# ML estimates for materials that may not exist

Eu(HF$_2$)$_2$ [Fddd, orthorhombic] was studied in ML-r²SCAN shifted to the HSE06 gap, where its Abbe coefficient equals 47.3. Within ML-DFT-r2SCAN, V$_\text{Rb}^{0}$ in RbC$_9$ [P6/mmm, hexagonal] (Rb-rich) is found to have an E$_f$ (unrelaxed) of 1.93 eV. Within ML-r²SCAN shifted to the HSE06 gap, K$_3$RbAc$_2$Ag$_2$F$_{12}$ [Fm$\bar{3}$m, cubic] is found to have an estimated absorption onset energy minus bandgap of 1.224 eV. Within ML-r²SCAN+SOC, BiCaO$_2$F [P4mm, tetragonal] is found to have a conduction band spin-splitting energy of 122.6 meV. Sr$_2$PN$_3$ [Cmcm, orthorhombic] was studied in ML-r²SCAN shifted to the HSE06 gap, where its refractive index at 589 nm equals 2.22. Within ML-DFT-r2SCAN, PuCuGa$_2$S$_4$ [I$\bar{4}$, tetragonal] is found to have a width of the largest phonon bandgap of 44 cm⁻¹. RaMgF$_2$ [R$\bar{3}$m, rhombohedral] was studied in ML-DFT-r2SCAN, where its atomisation energy per atom equals 4.16 eV atom⁻¹. Within ML-DD-r²SCANH with spin-orbit coupling, MgBe$_7$Zn$_{24}$Te$_4$S$_{28}$ [R3, rhombohedral] is found to have an energy by which the lowest direct gap exceeds the band gap with the DD-r2SCANH functional of 0.002 eV.